Estimates, from a fitted model

Columns: ML-estimated band gap [electronvolts]; ML-estimated total thermal conductivity [W/(cm K)]; ML-estimated high-frequency dielectric constant
Rb2Fe3Te3I2O12F4 is 2.1 0.0164 3.7
Mg0.2Pb0.8SbO2I is 2.6 0.0072 5.8
Cd0.97Ga0.03Se is 1.8 0.051 6.2
Sn5Br0.01F11.99 is 4.5 0.0108 3.0
Zn0.8Mg0.2Se is 2.9 0.0439 5.6
K0.9Cs0.1EuGeS4 is 1.7 0.0133 5.4
Cs2Ba3(As2O7)2 is 4.7 0.0134 2.8
CuInS1.52Se0.48 is 1.4 0.0361 7.4
MnAgS3Bi is 1.1 0.0053 10
Pr2CCl2 is 0.50 0.0233 7.5
BaAgLaS3 is 2.7 0.0099 5.8
AgZn3GaS5 is 2.9 0.0173 5.4
Ca0.5Ce0.5C2 is 1.7 0.132 5.1
Cu0.97O0.03CSN is 3.8 0.0256 4.2
BaCd0.4Zn0.6Se2 is 2.5 0.0073 5.9
BaMnGe2N4 is 2.3 0.056 5.2
La3GaKSe7 is 2.2 0.0074 6.2
Bi13Br3O17 is 2.7 0.0096 5.4
K2FeCl4 is 3.2 0.0118 2.7
RbPb0.54Sn0.46I3 is 1.4 0.00274 5.7
CsNd2CuS4 is 1.9 0.0110 5.6
BiAs0.4P0.6O4 is 3.6 0.0168 4.3
Rb4In9Se9 is 1.3 0.0089 6.8
Pd0.75Co0.25Cl2 is 2.0 0.0231 4.5